Surrogate-model predictions

## rhombohedral As (0001) on a bcc W (111) substrate
ML-r2SCAN+rVV10 results
work of interfacial separation: 2.92 J/m2

## C40 TaGe2 (10-10) on a cubic OsSi (110) substrate
ML-r2SCAN+rVV10 results
remark: this method failed a lab check: work of separation
work of interfacial separation: 3.55 J/m2

## Fm-3m Pt(110) on I-43d Y2C3(100)
ML-r2SCAN+rVV10 results
work of interfacial separation: 4.41 J/m2

## AlF3 (10−10) with an Al (111) overlayer
ML-r2SCAN+rVV10 results
remark: this method failed a lab check: a work of adhesion's change between two substrates
work of separation (WoS): 0.29 J/m2

## hexagonal Ti2GaC (0001) on a tetragonal Zr2Ni (211) substrate
ML-r2SCAN+rVV10 results
work of interfacial separation: 3.93 J/m2

## tetragonal BaNb4O6 (001) on a tetragonal Hf5Te4 (110) substrate
ML-r2SCAN+rVV10 results
work of interfacial separation: 1.09 J/m2

## I41/amd TiO2(101) on Pnma TlAgTe(101)
ML-r2SCAN+rVV10 results
work of interfacial separation: 0.42 J/m2

## orthorhombic ScGe (010) on a monoclinic CoGe (100) substrate
ML-r2SCAN+rVV10 results
work of interfacial separation: 2.67 J/m2

## tetragonal WB (001) on a tetragonal TaAs (103) substrate
ML-r2SCAN+rVV10 results
work of interfacial separation: 2.26 J/m2

## P63/mmc MoSe2(0001) on Fd-3m Ge(111)
ML-r2SCAN+rVV10 results
work of interfacial separation: 0.5 J/m2

## tetragonal Pd4Se (001) on a tetragonal TiGa3 (112) substrate
ML-r2SCAN+rVV10 results
work of interfacial separation: 3.7 J/m2

## bcc Nb (110) on an oP10-CrB4 (001) substrate
ML-r2SCAN+rVV10 results
work of interfacial separation: 4.92 J/m2

## orthorhombic CoB (110) on a cubic NiAl (110) substrate
ML-r2SCAN+rVV10 results
work of interfacial separation: 4.21 J/m2

## cubic AuZn (100) on a tetragonal CoSn2 (110) substrate
ML-r2SCAN+rVV10 results
work of interfacial separation: 2.25 J/m2

## tetragonal InBi (001) on a C15 ScNi2 (100) substrate
ML-r2SCAN+rVV10 results
work of interfacial separation: 2.08 J/m2

## P6/mmm SrPd5(11-21) on P63/mmc Cd(0001)
ML-r2SCAN+rVV10 results
work of interfacial separation: 2.41 J/m2